Rough figures, taken from calculations and perturbed at random.

Property: segregation energy (from the interior of GaSb); system: the InAs/GaSb(001) heterojunction with an interfacial S_Sb defect (incorporated dose: 1.33x10^14 at/cm2); approximate HSE06 value: about -0.24 eV.
The entry for the cobalt–vacancy pair moving on the nickel sublattice in Ni (nickel) records the approximate r2SCAN vacancy formation energy as 1.89 eV.
Applied to O as an interstitial at the interface of Si0.75Ge0.25 on Si(110) (1.19×10¹⁴ per cm²) (remark: the alloy is an ordered stand-in), approximate HSE06 gives the energy relative to the main interface site (as an interstitial, in the interior of Si) as about 0.1 eV.
Result for the (N_O + Si_Hf) complex in monoclinic ordered Hf₀.₅Zr₀.₅O₂ (Pc, #7, modeled as an ordered alloy), approximate HSE06 level, binding energy (positive if they attract) (between neutral defects): about 0.6 eV.
Approximate r2SCAN segregation energy at the deepest site for C in Co at 750 K: -1.0 eV.
Evaluating the segregation energy (from the interior of GaAs) for interstitial H at the GaAs/Ge(001) interface (incorporated dose: 1.55x10^14 at/cm2) (remark: another sort of site lies lower) with approximate HSE06 gives -0.44 eV.
The approximate r²SCAN+rVV10 with HSE06 band edges result for the electron barrier from the lower sheet into the upper of SnS on PdSe2 is 0.8 eV.
[approximate r2SCAN] The top of the highest hop in which the guest moves for Ge migration by the vacancy mechanism in SiC (F-43m, 3C, on Si's site, paired with a vacancy of Si, charge -1, unpaired electrons: 3) (remark: If the spin changes on the way, to 1 unpaired electrons, the barrier in r2SCAN could be as low as 3.52 eV; If the spin changes on the way, to 1 unpaired electrons, the barrier in HSE06 could be as low as 3.47 eV) is about 3.4 eV.
Approximate r2SCAN binding energy (positive if they attract) (v_Al(-1) + H_i(+1) → v_Al–H_i(0)) for a vacancy of Al next to interstitial H in θ-Al2O3 (C2/m): 1.8 eV.
Method: approximate r2SCAN; property: upper bound on the migration barrier (in all three dimensions); structure: Na migration by the interstitial mechanism in ZrSiO4 (I41/amd, zircon-type, charge +1); value: 2.33 eV.
The table lists the approximate r2SCAN segregation energy at the deepest site for rhodium in gold at 550 K as about 0.1 eV.
The segregation energy (from the interior of GaAs) for the Al₀.₅Ga₀.₅As/GaAs(001) heterojunction with an interfacial Bi_As defect (incorporated dose: 0.78x10^14 at/cm2), according to approximate r2SCAN, is -0.01 eV.
The predicted segregation energy (from the interior of In0.5Al0.5As) for Zn replacing Al, Ga or In at the interface of In₀.₅Al₀.₅As grown on (001) In₀.₅Ga₀.₅As (incorporated dose: 1.44x10^14 at/cm2), using approximate r2SCAN, is -0.08 eV.
